Rough figures, taken from calculations and perturbed at random.

We consider substitutional Bi on the As or P site at the In0.5Ga0.5As/InP(001) heterointerface (1.43×10¹⁴ per cm²), for which the approximate DFT (r2SCAN) segregation energy E_seg from the InP interior is 0.0 eV.
The approximate DFT (r2SCAN) functional places the segregation energy from bulk Ge for Zn substituting for Ge or Si at the Ge/Si(111) heterointerface (1.95×10¹⁴ per cm²) at 0.04 eV.
System: substitutional Al on the Ga or In site at the In0.25Ga0.75N/GaN(0001) heterointerface (0.71×10¹⁴ per cm²); functional: approximate DFT (r2SCAN); segregation energy E_seg from the GaN interior: -0.08 eV.
At the approximate hybrid DFT (HSE06) level, the segregation energy from bulk Si for substitutional C on Ge or Si sites at the Si0.5Ge0.5/Si(110) interface (1.19×10¹⁴ per cm²) (remark: the alloy is an ordered stand-in) is -0.11 eV.
For the segregation energy E_seg from the In0.5Ga0.5P interior of substitutional Mg on the Ga or In site at the In0.5Ga0.5P/GaAs(001) heterointerface (0.78×10¹⁴ per cm²), approximate DFT (r2SCAN) yields -0.08 eV.
The value we adopt for the approximate DFT (r2SCAN) segregation energy from bulk Si of Be substituting for Ge or Si at the Ge/Si(110) heterointerface (0.8×10¹⁴ per cm²) is about -1.1 eV.
Within the approximate hybrid DFT (HSE06) approximation, the segregation energy from bulk Si for F_i at the Ge/Si(111) heterointerface (1.95×10¹⁴ per cm²) (remark: another sort of site lies lower) takes the value 0.0 eV.
In the approximate DFT (r2SCAN) description of substitutional B on Ge or Si sites at the Si0.5Ge0.5/Si(111) interface (0.65×10¹⁴ per cm²) (remark: the alloy is an ordered stand-in), the segregation energy from bulk Si is about -0.25 eV.
Applied to Cu_i at the Ge/Si(110) heterointerface (1.59×10¹⁴ per cm²) (remark: another sort of site lies lower), approximate DFT (r2SCAN) gives the segregation energy from bulk Si as 0.09 eV.
Property: segregation energy from bulk Si; system: In in place of Ge or Si at the interface of Ge on Si(110) (1.59×10¹⁴ per cm²); approximate DFT (r2SCAN) value: about -0.4 eV.
Entry for N substituting for Sb at the InAs/GaSb(001) heterointerface (0.66×10¹⁴ per cm²): approximate DFT (r2SCAN) segregation energy E_seg from the GaSb interior = -0.41 eV.
We report the approximate hybrid DFT (HSE06) segregation energy E_seg from the GaAs interior for interfacial Cu_i in GaAs/Ge(110) (1.46×10¹⁴ per cm²) (remark: another sort of site lies lower) as about -0.20 eV.
If you need the segregation energy E_seg from the GaAs interior for substitutional Sc on the Ga or In site at the In0.5Ga0.5P/GaAs(001) heterointerface (1.56×10¹⁴ per cm²), approximate DFT (r2SCAN) gives -0.4 eV.
